* SrGa2As2 [R-3m], at T = 300 K: ML-r²SCAN lattice thermal conductivity at a crystallite size of 100 nm 5 W/mK
* Y3PdAu2In3 [P-62m]: ML-r²SCAN atomization energy per atom with SOC 4.3 eV atom⁻¹